Cu2Fe5Al6MnTa in R3; ML-r2SCAN; magnetic moment per atom: 0.084 Bohr magnetons per atom
Y2Ag3SnS6 in C2/m; ML-HSEsol; magnetic moment per atom: 0.000 Bohr magnetons per atom
Au4Zn6Hf5 in P2; ML-r²SCAN+rVV10; magnetic moment per atom: 0.000 Bohr magnetons per atom
La2YIn3Te6 in C2/m; ML-r²SCAN+rVV10; magnetic moment per atom: 0.000 Bohr magnetons per atom
Zn6Cr3Sb2WO18 in I4/mmm; ML-r²SCANh; magnetic moment per atom: 0.001 Bohr magnetons per atom
Ba24Ge7O36(PO4) in I-4m2; ML-r²SCAN0; magnetic moment per atom: 0.007 Bohr magnetons per atom
In2Lu in Cmmm; ML-PBEsol; magnetic moment per atom: 0.000 Bohr magnetons per atom
Sc2Al14Ga7PtO8 in Pmmm; ML-r2SCAN; magnetic moment per atom: 0.000 Bohr magnetons per atom